trigonal Ce2In8Cu3Rh6 [P3, trigonal] was studied in ML-r2SCAN meta-GGA, where its resistivity times mean free path along worst axis equals 39 ×10⁻¹⁶ Ω m².

trigonal Co2Al2Ga [P-3m1, trigonal] was studied in ML-r2SCAN meta-GGA, where its resistivity times mean free path along worst axis equals 13 ×10⁻¹⁶ Ω m².

Within ML-r2SCAN meta-GGA, MgNiAl2 [I4/mmm] is found to have a resistivity times mean free path along worst axis of 14 ×10⁻¹⁶ Ω m².

Within ML-r2SCAN meta-GGA, hexagonal ScNi6As4 [P-6m2, hexagonal] is found to have a resistivity times mean free path along worst axis of 22 ×10⁻¹⁶ Ω m².

tetragonal TaHf2Al [P4/mmm, tetragonal] was studied in ML-r2SCAN meta-GGA, where its resistivity times mean free path along worst axis equals 19 ×10⁻¹⁶ Ω m².

tetragonal Ba2YF8 [I4/mmm, tetragonal] was studied in ML-r2SCAN meta-GGA, where its resistivity times mean free path along worst axis equals 205 ×10⁻¹⁶ Ω m².

tetragonal CaMg6In2 [P4/mmm, tetragonal] was studied in ML-r2SCAN meta-GGA, where its resistivity times mean free path along worst axis equals 16 ×10⁻¹⁶ Ω m².

monoclinic Ba2Pd6MgSb [C2/m, monoclinic] was studied in ML-r2SCAN meta-GGA, where its resistivity times mean free path along worst axis equals 42 ×10⁻¹⁶ Ω m².

tetragonal Y3GeN [P4/mbm, tetragonal] was studied in ML-r²SCAN+rVV10, where its resistivity times mean free path along worst axis equals 24 ×10⁻¹⁶ Ω m².

Within ML-r2SCAN meta-GGA, trigonal RhPb4 [P3_121, trigonal] is found to have a resistivity times mean free path along worst axis of 35 ×10⁻¹⁶ Ω m².

tetragonal Sc4C2O [I4/mmm, tetragonal] was studied in ML-r2SCAN meta-GGA, where its resistivity times mean free path along worst axis equals 31 ×10⁻¹⁶ Ω m².

monoclinic Zr3Pt3V [C2/m, monoclinic] was studied in ML-r2SCAN meta-GGA, where its resistivity times mean free path along worst axis equals 34 ×10⁻¹⁶ Ω m².